According to ML-r2SCAN+rVV10, an AgMg (110) coating on fluorite-structured SrF₂ (111) (remark: this method failed a lab check) has an ideal work of separation (W_sep) of 0.5 J/m2. According to ML-r2SCAN+rVV10, K₉Na₃Sc₈Br₃₆ [P2₁/m, No. 11] has an effective mass of holes of 6 m₀. According to ML-r2SCAN+rVV10 with HSE06 band edges, a CuZn (110) coating on Sr-terminated orthorhombic perovskite-structured SrHfO₃ (010) has a φ_Bn of 2.7 eV. According to ML-r2SCAN+rVV10, CsAgHfSe3 [P21/m] has an estimated energy band gap of 0.9 eV. According to ML-DFT (r2SCAN), AlGaSb₂ (001) covered by YGa₂ has an interfacial energy of 0.4 J/m2. At the ML-DFT (r2SCAN) level, In4Pd9Pt2Au4 [I4cm] shows a bulk modulus of 164 GPa. According to ML-r2SCAN+D4, LiH₂SeI [P2₁, No. 4] has a formation energy from the elements of -0.6 eV/atom. According to ML-r2SCAN+rVV10, 3C-Ag (100) grown on P-AuBr (001) (remark: this method failed a lab check) has a separation work of 0.4 J/m2. At the ML-DFT (r2SCAN) level, ZnO (0001) covered by ErPt₂ shows an interfacial energy of -2.3 J/m2. At the ML-DFT (r2SCAN) level, yttrium-cobalt-boron-nitrogen glass (55 at.% Y, 18 at.% Co, 17 at.% B and 10 at.% N) (remark: a learned potential made the glass; the modulus is about 15% above a fully relaxed glass's) shows a modulus of elasticity of 61 GPa. At the ML-r2SCAN+rVV10 level, C₁₂H₁₆Pr₂O₄Se [C2, No. 5] shows an effective mass of holes of 5 m₀. According to ML-DFT (r2SCAN), Y₂HfFe₉ [R3̄m, No. 166] has a bare plasma frequency ω_pl of 3.0 eV. According to ML-DFT (r2SCAN), CdAlSbTe [R3m, No. 160] has an electronic contribution to the dielectric constant from r2SCAN of 9. According to ML-r2SCAN+rVV10, an Ir (001) coating on rock salt-structured BaO (110) (remark: this method failed a lab check) has an ideal work of separation (W_sep) of 1.8 J/m2. According to ML-hybrid DFT (HSE06), C₂H₈CaO₆P₂ [C2/c, No. 15] has an estimated energy band gap of 7.4 eV. According to ML-DFT (r2SCAN), ScRhCuZn(001) [I4̄m2, No. 119] has a surface energy σ of 1.7 J/m2. At the ML-r2SCAN+rVV10 level, ScS3 [Cmcm] shows a bare plasma frequency ω_pl of 5.4 eV. According to ML-hybrid DFT (HSE06), Rb₂CdSn₂S₄ [P1̄, No. 2] has an estimated energy band gap of 2.4 eV. At the ML model of a dielectric-dependent hybrid with spin–orbit coupling level, the β-Al₀.₂₅In₀.₂₅Ga₁.₅O₃–β-Al₁.₅In₀.₂₅Ga₀.₂₅O₃ heterointerface on β-Al₀.₂₅In₀.₂₅Ga₁.₅O₃(2̄01) (remark: this method failed a lab check) shows a barrier height for holes going from β-Al₀.₂₅In₀.₂₅Ga₁.₅O₃ to β-Al₁.₅In₀.₂₅Ga₀.₂₅O₃ of 0.3 eV. At the ML-DFT (r2SCAN) level, BeIn on top of a-SiO₂ (remark: a learned potential made the glass) shows an unrelaxed interfacial separation energy per unit area of 0.4 J/m2. At the ML-DFT (r2SCAN) level, Zr2CoRh5 [P4/mmm] shows a formation energy from the elements of -0.6 eV/atom. According to ML-DFT (r2SCAN), Na₃PaSn₂S₆ [C2/m, No. 12] has a low-frequency dielectric constant of 32. At the ML-r2SCAN+U, with HSE06's ε∞ level, SnHfO₄ [Pmc2₁, No. 26] shows a low-frequency dielectric constant of 15. According to ML-r2SCAN with HSE06 band edges, interstitial H in ScMg3N3 [P63/mmc] (remark: further charges may be stable) has a transition level ε(0/+) measured from the VBM of 2.3 eV. At the ML-DFT (r2SCAN) level, Ca₃CoGa₃ [C2/m, No. 12] shows an estimated energy band gap of 0.0 eV. At the ML-r2SCAN+rVV10 level, C₁₄H₁₅ClO₂(101̄) [C2/c, No. 15] shows a surface energy σ of 0.1 J/m2. According to ML-DFT (r2SCAN), InWPd4 [C2/c] has an estimated energy band gap of 0.0 eV. At the ML-hybrid DFT (HSE06) level, germanium-site aluminum in tetragonal garnet CaGeO₃ (remark: further charges may be stable) shows a transition level ε(-/0) measured from the VBM of 0.9 eV. At the ML-hybrid DFT (HSE06) level, N on S's site in BaS3 [P-421m] (remark: further charges may be stable) shows a transition level ε(-/0) measured from the VBM of 1.7 eV. According to ML-r2SCAN with HSE06 band edges, O on P's site in InGa7P8 [F-43m] (remark: further charges may be stable) has a transition level ε(-/0) measured from the VBM of 1.4 eV. According to ML-DFT (r2SCAN), YAlBi2 [P4/mmm] has a bare plasma frequency ω_pl of 6.4 eV. According to ML-DD-RSH-CAM, germanium-site antimony in GeO₂ [Pbcn, No. 60] (remark: further charges may be stable) has a transition level ε(0/+) measured from the VBM of 5.2 eV.